ML-r2SCAN+rVV10 gives monoclinic GdLi5Rb3CsSb4 (No. 15) a formation enthalpy with spin-orbit coupling of -0.74 eV atom⁻¹. ML-r2SCAN+rVV10 predicts that orthorhombic Pb2Ag6ZrLa2S10 (No. 63) has an estimated band-gap deformation potential dE_g/d ln V of 2.56 eV. ML-r2SCAN+rVV10 gives monoclinic Ce6As3TeS2 (No. 12) a dielectric loss factor ε″ at 633 nm wavelength of 4.8. ML-r2SCAN meta-GGA gives orthorhombic YTlSrSeS2 (No. 63) a DOS effective mass m_d* of the conduction band of 1.72 m0.